1. triclinic Ca3F11Ta [P-1]: ML-r2SCAN+rVV10 bulk modulus K 79 GPa
2. trigonal MgRh8 [P-31m]: ML-DFT (r2SCAN) bulk modulus K 240 GPa
3. trigonal C8Lu6Nb3 [P-31m]: ML-DFT (r2SCAN) bulk modulus K 169 GPa
4. Ca7Mn2Co10As8 [I-42m]: ML-DFT (r2SCAN) bulk modulus K 78 GPa